{"formula": "TiTaMo₄", "sg": "P4/mmm", "xc": "ML-DFT-PBEsol", "resistivity ρ at 300 K [uOhm cm]": 7.2}
{"formula": "amorphous Sb49Sr31La12Ti8 oxide", "xc": "ML-DFT-r2SCAN", "remark": "a learned potential made the glass", "energy of formation [eV per atom]": -2.55}